At the ML-r2SCAN level, CaRhPdSb$_2$ (space group #129) shows a ρλ product along the best axis of 12.5 ×10⁻¹⁶ Ω m².